Estimates, from a fitted model

Columns: ML-estimated bulk modulus [gigapascals]; ML-estimated melting point [K]; ML-estimated formation enthalpy [eV/atom]
K2BaPO4F: 50 1500 -2.95
Gd4Fe (Fm-3m, no. 225): 42.2 1200 -0.07
CaS2O5: 24.8 760 -1.97
Ca3P3ClO10: 79 1500 -3.05
Eu0.6Mg0.4La2Se4: 61 1800 -2.21
SrGe(SiO3)3: 127 1700 -2.97
Gd2BaAl2O7: 155 2100 -3.62
GdS2Tl: 46.8 1600 -1.66
SiIn4C4: 104 1100 0.40
Ca2HfTl2F10: 51 1000 -3.50
TaNbCr2S8: 54 1500 -1.03
TaTiGaCo2O9: 191 1800 -2.33
Cd0.1Cu0.9Cr2O4: 162 1900 -1.96
Ba2Lu2HgH12: 41.4 1000 -0.49
Sr7Mo4O19: 68 1700 -2.79
TiAlRh2: 205 2100 -0.97
BiFe2O5: 101 1500 -1.52
Zn0.91Mg0.09O: 138 2000 -1.91
YSnSi: 75 1500 -0.63
C0.6Zr0.4: 212 2900 -0.68
Sb4Ge24 (Cmcm, no. 63): 60 670 0.07
Zn0.49Fe0.483Ti0.0135Mo0.0135O: 150 1700 -1.66
ZrMo2Pt4F4 (I-42m): 185 1400 -1.47
TbAl12: 79 1100 -0.18